Estimates, from a fitted model

Table. ML-estimated energy of formation [eV atom⁻¹].
BaMgGe2W3O12 is -2.31
PbH10MoO9 is -1.17
CaCoSiO4F is -2.84
TlNaS is -0.76
MnF4 is -2.33
Eu2Ge2O7 is -2.72
IrAsSe is -0.64
Fe2S3 is -0.54
TaSe (Pm-3m) is -0.53
VFe2 (P63/mmc) is -0.12
GdSb3 is -0.66
RuMg is -0.02
RbP2 is -0.48
OsTaO5 is -2.05
Fe4Na3F15 is -2.69
Ag3PSe3 is -0.15
Au3Ti2 is -0.41
ZnCs3Br4NO3 is -1.43
NdYO3 is -3.84
V5Fe is -0.09
AlP4 is -0.34
ordered Sn0.5Ge0.5O2 is -1.96
MoC is -0.19
AuS is -0.04